## monoclinic C3Li2U (C2/m)
ML-r2SCAN + spin-orbit coupling results
conduction spin splitting: 0.0 meV

## monoclinic CsN2O6Tl (C2/c)
ML-r2SCAN + spin-orbit coupling results
conduction spin splitting: 0.0 meV

## Li2ZrI6 (R-3)
ML-r2SCAN + spin-orbit coupling results
conduction spin splitting: 0.0 meV

## triclinic AsCs3F8 (P1)
ML-r2SCAN + spin-orbit coupling results
conduction spin splitting: 0.0 meV

## tetragonal BO18Rb4SbSn6 (I41md)
ML-r2SCAN + spin-orbit coupling results
conduction spin splitting: 0.0 meV

## monoclinic BaLiO3Tl (P21/m)
ML-r2SCAN + spin-orbit coupling results
conduction spin splitting: 0.0 meV

## Zn8SnGe3S16 (R3m)
ML-r2SCAN + spin-orbit coupling results
conduction spin splitting: 0.0 meV

## monoclinic HoMnPS (P21/m)
ML-r2SCAN + spin-orbit coupling results
conduction spin splitting: 0.0 meV

## orthorhombic Ag2B7Li5O14 (Ama2)
ML-r2SCAN + spin-orbit coupling results
conduction spin splitting: 0.0 meV

## Rb4PbBr6 (R-3c)
ML-r2SCAN + spin-orbit coupling results
conduction spin splitting: 0.0 meV

## LiCaBi (P63/mmc)
ML-r2SCAN + spin-orbit coupling results
conduction spin splitting: 0.0 meV

## CaCuInP2 (C2/m)
ML-r2SCAN + spin-orbit coupling results
conduction spin splitting: 0.0 meV

## orthorhombic F10In3Tl (Pmma)
ML-r2SCAN + spin-orbit coupling results
conduction spin splitting: 0.0 meV

## trigonal Bi2KNa2Nd (P-3m1)
ML-r2SCAN + spin-orbit coupling results
conduction spin splitting: 0.0 meV

## tetragonal Na16O5S9 (P4/mcc)
ML-r2SCAN + spin-orbit coupling results
conduction spin splitting: 0.0 meV

## Rb6AgHg6PS12 (Pnma)
ML-r2SCAN + spin-orbit coupling results
conduction spin splitting: 0.0 meV

## orthorhombic Na2Se2Zn (Ibam)
ML-r2SCAN + spin-orbit coupling results
conduction spin splitting: 0.0 meV

## monoclinic Cl3CsLuNO3 (P21/c)
ML-r2SCAN + spin-orbit coupling results
conduction spin splitting: 0.0 meV

## monoclinic As2Bi3In6Rb15Se26 (Cm)
ML-r2SCAN + spin-orbit coupling results
conduction spin splitting: 3.1 meV

## RuPoBr6 (R-3m)
ML-r2SCAN + spin-orbit coupling results
conduction spin splitting: 0.0 meV

## monoclinic BiRb3Sc2Se6 (C2/m)
ML-r2SCAN + spin-orbit coupling results
conduction spin splitting: 0.0 meV

## orthorhombic Ce5H9OS2 (Pnma)
ML-r2SCAN + spin-orbit coupling results
conduction spin splitting: 0.0 meV

## monoclinic NOSb (P21/c)
ML-r2SCAN + spin-orbit coupling results
conduction spin splitting: 0.0 meV

## monoclinic C11H21PPd7 (P21)
ML-r2SCAN + spin-orbit coupling results
conduction spin splitting: 0.5 meV